ML estimates (not simulated directly).

At the ML-r2SCAN+rVV10 level, triclinic Cs4Bi2O5 (space group P-1, #2) shows a predicted bandgap of 2.92 eV.
According to ML-DFT-r2SCAN, orthorhombic As2ScO4 (space group Imma, #74) has a predicted bandgap of 0.00 eV.
According to ML-r2SCAN+U, triclinic RbAgS3O10 (space group P-1, #2) has a predicted bandgap of 3.98 eV.
According to ML-DFT-r2SCAN, monoclinic KTiO(NO3)3 (space group P21, #4) has a predicted bandgap of 3.03 eV.
According to ML-r2SCAN+rVV10, trigonal Pd2AuTe6 (space group P-31m, #162) has a predicted bandgap of 0.00 eV.
According to ML-DFT-r2SCAN, Sr2NiGa3Sn4 (space group P-4m2) has a predicted bandgap of 0.00 eV.
According to ML-r2SCAN+rVV10, orthorhombic Cd9Te7Se2 (space group Cmc21, #36) has a predicted bandgap of 1.07 eV.
According to ML-DFT-r2SCAN, trigonal MgFeCuAs2 (space group P3m1, #156) has a predicted bandgap of 0.00 eV.
According to ML-DFT-r2SCAN, tetragonal La6Co15Ni2PdAu3 (space group P4/mmm, #123) has a predicted bandgap of 0.00 eV.
According to ML-DFT-r2SCAN, orthorhombic ScZr2N2 (space group Immm, #71) has a predicted bandgap of 0.00 eV.
According to ML-DFT-r2SCAN, MnRh3Bi2 (space group P3m1) has a predicted bandgap of 0.00 eV.
At the ML-DFT-r2SCAN level, trigonal Pt3O8 (space group P-3m1, #164) shows a predicted bandgap of 0.00 eV.
At the ML-DFT-r2SCAN level, trigonal MgIn2Fe2Co4 (space group P-3m1, #164) shows a predicted bandgap of 0.00 eV.
At the ML-DFT-r2SCAN level, orthorhombic Sc12Ni3BiSb2C6 (space group Cmcm, #63) shows a predicted bandgap of 0.00 eV.
According to ML-r2SCAN+rVV10, rhombohedral YV6SbTe6 (space group R-3m, #166) has a predicted bandgap of 0.00 eV.
According to ML-r2SCAN+rVV10, monoclinic Pb4ZrHfO12 (space group P21/c, #14) has a predicted bandgap of 1.04 eV.
At the ML-r2SCAN+rVV10 level, trigonal RbNaPoCl6 (space group P312, #149) shows a predicted bandgap of 3.95 eV.
At the ML-r2SCAN+rVV10 level, monoclinic AsSeMg (space group P21, #4) shows a predicted bandgap of 1.27 eV.
At the ML-DFT-r2SCAN level, hexagonal Hf6Zr6ScMnSb4 (space group P-62m, #189) shows a predicted bandgap of 0.00 eV.
At the ML-DFT-r2SCAN level, monoclinic LaGdSb2O8 (space group C2/c, #15) shows a predicted bandgap of 3.35 eV.
At the ML-DFT-r2SCAN level, rhombohedral Ra3B2Se6 (space group R-3c, #167) shows a predicted bandgap of 2.66 eV.
At the ML-DFT-r2SCAN level, orthorhombic Ca20Ni3Sb5Rh2 (space group Immm, #71) shows a predicted bandgap of 0.00 eV.
According to ML-DFT-r2SCAN, rhombohedral Na5Li2Cl7 (space group R-3m, #166) has a predicted bandgap of 6.09 eV.
At the ML-TASK level, rhombohedral AsBS2 (space group R3m, #160) shows a predicted bandgap of 0.74 eV.